Neural-network predictions for real and hypothetical materials (not simulated directly).

With ML-r2SCAN+rVV10 shifted to the HSE06 gap, we obtain for Al2MnS2Se2 [#166] a Δn(589 nm) of 0.06.
With ML-r2SCAN+rVV10 shifted to the HSE06 gap, we obtain for GeSr2Te4 [#62] a Δn(589 nm) of 0.25.
Calculations on AuHfInO5 [#15] with ML-r2SCAN shifted to the HSE06 gap yield a Δn(589 nm) of 0.3.
Calculations on SrYFeRuO6 [Pc] with ML-r2SCAN+U shifted to the HSE06 gap yield a Δn(589 nm) of 0.5.
Calculations on CsRbAcAlSe2S2 [P2] with ML-r2SCAN+rVV10 shifted to the HSE06 gap yield a Δn(589 nm) of 0.08.
With ML-r2SCAN+rVV10 shifted to the HSE06 gap, we obtain for AgBr9Li2Pb2Rb2 [#65] a Δn(589 nm) of 0.05.
Calculations on LaGaSe2 [P21/m] with ML-r2SCAN+rVV10 shifted to the HSE06 gap yield a Δn(589 nm) of 0.7.
Calculations on K3Sc3Se8Zr [#166] with ML-r2SCAN+rVV10 shifted to the HSE06 gap yield a Δn(589 nm) of 0.5.
With ML-r2SCAN shifted to the HSE06 gap, we obtain for As4LiN7 [#31] a Δn(589 nm) of 0.09.
With ML-r2SCAN shifted to the HSE06 gap, we obtain for B2BaO7Sb2 [#1] a Δn(589 nm) of 0.16.
With ML-r2SCAN+rVV10 shifted to the HSE06 gap, we obtain for Cl4Cs2F2Ta [#12] a Δn(589 nm) of 0.09.
Calculations on Tl3BaF7 [P4/mbm] with ML-r2SCAN+U shifted to the HSE06 gap yield a Δn(589 nm) of 0.015.